Predictions of a model fitted to DFT.

Calculations on Ti3N4 (I-43d) (at 300 K) with ML-DFT-r2SCAN yield a lattice thermal conductivity of 7.4 W/m·K.
With ML-DFT-r2SCAN, we obtain for SnBi2Nb2O9 (R-3m) (300 K) a lattice thermal conductivity of 1.27 W/m·K.
Calculations on Li2CdGeSe4 (Pmn21) (at 300 K) with ML-DFT-r2SCAN yield a lattice thermal conductivity of 3.28 W/m·K.
Calculations on MgB2O4 (C2/c) (300 K) with ML-DFT-r2SCAN yield a lattice thermal conductivity of 20.7 W/m·K.
Calculations on Ag2InLaO4 (I-4) (at 300 K) with ML-DFT-r2SCAN yield a lattice thermal conductivity of 1.32 W/m·K.
Calculations on Co3Fe2Si3O12 (Ia-3d) (300 K) with ML-r2SCAN+U yield a lattice thermal conductivity of 1.55 W/m·K.
Calculations on Ba2SrMg6B3N9 (C2/c) (at 300 K) with ML-DFT-r2SCAN yield a lattice thermal conductivity of 2.72 W/m·K.
With ML-r2SCAN+U, we obtain for CoCrB2O6 (C2/c) (at 300 K) a lattice thermal conductivity of 44 W/m·K.
Calculations on Rb2Th4O9 (P63/m) (300 K) with ML-DFT-r2SCAN yield a lattice thermal conductivity of 3.7 W/m·K.
Calculations on Be2CdHgSe4 (I-4) (300 K) with ML-r2SCAN+rVV10 yield a lattice thermal conductivity of 2.59 W/m·K.
Calculations on KLiCeO3 (P21/m) (300 K) with ML-r2SCAN+U yield a lattice thermal conductivity of 2.82 W/m·K.
Calculations on BaCO3·H2O (Ama2) (300 K) with ML-DFT-r2SCAN yield a lattice thermal conductivity of 1.37 W/m·K.